{"formula": "KRbCe2Co2F12", "sg": "P-31c", "xc": "ML-r2SCAN+U", "static permittivity": 9}
{"formula": "Rb4CdI6", "sg": "P4/mnc", "xc": "ML-r2SCAN and r2SCAN+rVV10", "static permittivity": 6.5}
{"formula": "ErAl5In2O12", "sg": "Pnma", "xc": "ML-r²SCAN", "static permittivity": 15}
{"formula": "BiSnF7", "sg": "P-1", "xc": "ML-r2SCAN0", "static permittivity": 11}
{"formula": "gallium orthovanadate (GaVO4)", "sg": "I-4", "xc": "ML-r²SCAN", "static permittivity": 5.1}
{"formula": "FrAcMg2Ta2O7", "sg": "Pnma", "xc": "ML-r²SCAN", "static permittivity": 17}
{"formula": "BaSr2RaSe4", "sg": "P2/m", "xc": "ML-r2SCAN and r2SCAN+rVV10", "static permittivity": 11}
{"formula": "Hg4Sb4Te7Se", "sg": "I-42d", "xc": "ML-r2SCAN and r2SCAN+rVV10", "static permittivity": 58}
{"formula": "SrGdGaTiO6", "sg": "P21/m", "xc": "ML-PBE0", "static permittivity": 33}
{"formula": "YAg8Sc7S16", "sg": "R-3m", "xc": "ML-r2SCANh", "static permittivity": 20}
{"formula": "La4Ge3S12", "sg": "R3c", "xc": "ML-r²SCAN", "static permittivity": 19}
{"formula": "HWAu2Se2O8", "sg": "P1", "xc": "ML-r2SCAN+U and HSE06", "static permittivity": 9}
{"formula": "ScBeAl3TlSi3S12", "sg": "C2/m", "xc": "ML-r²SCAN", "static permittivity": 11}
{"formula": "MgZn3Cu2F12", "sg": "P-31m", "xc": "ML-r2SCAN and HSE06", "static permittivity": 7}
{"formula": "Ba3RuO5", "sg": "Pnma", "xc": "ML-r2SCANh", "static permittivity": 20}
{"formula": "Ba7Sr28Te12Rh2O27", "sg": "C2/c", "xc": "ML-PBEsol+U", "static permittivity": 17}
{"formula": "wurtz-stannite CZSiS", "xc": "ML-r²SCAN", "static permittivity": 9}
{"formula": "tetragonal NH4I", "xc": "ML-r2SCAN and r2SCAN+rVV10", "static permittivity": 7}
{"formula": "TiV2O6", "sg": "P41212", "xc": "ML-r2SCAN+U and PBEsol+U", "static permittivity": 82}
{"formula": "HPbBrO", "sg": "Pm", "xc": "ML-r²SCAN", "static permittivity": 26}
{"formula": "Rb2BO2(OH)", "sg": "Pnma", "xc": "ML-r²SCAN", "static permittivity": 7}
{"formula": "Zn4TeS3", "sg": "R3m", "xc": "ML-r2SCAN and r2SCAN+rVV10", "static permittivity": 9}
{"formula": "Mg2BeO3", "sg": "Pmn21", "xc": "ML-r2SCANh", "static permittivity": 7}
{"formula": "Na2HgTe2", "sg": "Ibam", "xc": "ML-r2SCAN+rVV10", "static permittivity": 15}
{"formula": "VTeO4", "sg": "P21/c", "xc": "ML-r2SCAN and PBEsol+U", "static permittivity": 13}
{"formula": "MgGeRuO5", "sg": "C2/c", "xc": "ML-r2SCAN and HSE06", "static permittivity": 16}
{"formula": "FrCoBr3", "sg": "P3121", "xc": "ML-r2SCAN and r2SCAN+rVV10", "static permittivity": 6.5}
{"formula": "BaSn4(AsO4)6", "sg": "R-3", "xc": "ML-r²SCAN", "static permittivity": 8}
{"formula": "Na3V(SO4)3", "sg": "P-1", "xc": "ML-r2SCAN+U and HSE06", "static permittivity": 7}
{"formula": "SrFe7Si4O21", "sg": "C2/m", "xc": "ML-HSE", "static permittivity": 14}
{"formula": "Lu8Hf2RuO17", "sg": "Fmm2", "xc": "ML-r2SCAN, with HSE06's ε∞", "static permittivity": 15}
{"formula": "LuHO", "sg": "Pnma", "xc": "ML-r²SCAN", "static permittivity": 14}